Estimates for ideal, clean interfaces

V₃Si(110) on top of PdGa(110) by ML-predicted r²SCAN+rVV10 => work of separation 4.7 J/m²
TaN(101̄0) (P6̄2m) on top of TiAlN₂(001) [rock salt (100)] by ML-predicted r²SCAN+rVV10 => work of separation 4 J/m²
Zr₃O(101̄1) on top of SrPd₂(100) by ML-predicted r²SCAN+rVV10 => work of separation 2.9 J/m²
Fm-3m CaF2(110) on Pna21 CdP2(100) by ML-predicted r²SCAN+rVV10 => work of separation 0.5 J/m²
P-3m1 SiTe2(0001) on Cmcm AgCuS(001) by ML-predicted r²SCAN+rVV10 (remark: this method failed a lab check: work of separation) => work of separation 0.8 J/m²
I41/amd YSi2(001) on P-4m2 AlInP2(001) [zincblende (100)] by ML-predicted r²SCAN+rVV10 (remark: this method failed a lab check: work of separation) => work of separation 1.2 J/m²
RuO₂(110) on top of BaGeF₆(011̄2) by ML-predicted r²SCAN+rVV10 (remark: this method failed a lab check: work of separation) => work of separation 0.5 J/m²
Zr(101̄0) on top of CuAl₂(211) by ML-predicted r²SCAN+rVV10 => work of separation 3.3 J/m²
Na₂Se(111) on top of ZnGa₂O₄(100) by ML-predicted r²SCAN+rVV10 => work of separation 0.9 J/m²
HoTe(100) on top of Cs₂P₃(001) by ML-predicted r²SCAN+rVV10 (remark: this method failed a lab check: work of separation) => work of separation 0.2 J/m²
KN₃(001) on top of GeS(100) by ML-predicted r²SCAN+rVV10 => work of separation 0.2 J/m²
Bi(0001) on top of YPd₃(111) by ML-predicted r²SCAN+rVV10 => work of separation 1.4 J/m²
TbZn(100) on top of Nb₃Au(100) by ML-predicted r²SCAN+rVV10 => work of separation 3.6 J/m²
Pm-3m NiAl(110) on P63/mmc ScTe(10-10) by ML-predicted r²SCAN+rVV10 => work of separation 1 J/m²
RuAl(110) on LiCl(001) (rock salt structure) by ML-predicted r²SCAN+rVV10 (remark: this method failed a lab check: a work of adhesion's change between two substrates) => work of separation 0.5 J/m²
CaAg(001) on top of SrWO₄(001) by ML-predicted r²SCAN+rVV10 (remark: this method failed a lab check: work of separation) => work of separation 0.9 J/m²
I4/mcm Mo5Si3(101) on Pbcm TlF(100) by ML-predicted r²SCAN+rVV10 (remark: this method failed a lab check: work of separation) => work of separation 0.9 J/m²
I4/mmm TiH2(101) on R-3c GaF3(01-12) by ML-predicted r²SCAN+rVV10 (remark: this method failed a lab check: work of separation) => work of separation 0.9 J/m²
Mo₂N(001) on top of TiS₂(0001) by ML-predicted r²SCAN+rVV10 (remark: this method failed a lab check: work of separation) => work of separation 1.9 J/m²
Sb₂S₃(100) on top of V₂MoO₈(010) by ML-predicted r²SCAN+rVV10 => work of separation 0.6 J/m²
In(110) on top of ScPt₃(111) by ML-predicted r²SCAN+rVV10 => work of separation 2.7 J/m²
P-421m BaS3(100) on Cmce LaOS(111) by ML-predicted r²SCAN+rVV10 => work of separation 0.7 J/m²
Pb(100) on top of TbAs(100) by ML-predicted r²SCAN+rVV10 => work of separation 0.8 J/m²
LaGa₂(101̄1) on top of Mo₂B(001) by ML-predicted r²SCAN+rVV10 => work of separation 3 J/m²